Neural-network predictions for materials that may not exist

crystal, symmetry, system, theory, formation energy [eV]
orthorhombic RaZnOSe, "Cmcm, no. 63", "V_O (q = 0) defect, oxygen-rich environment", ML-r2SCAN, 4.47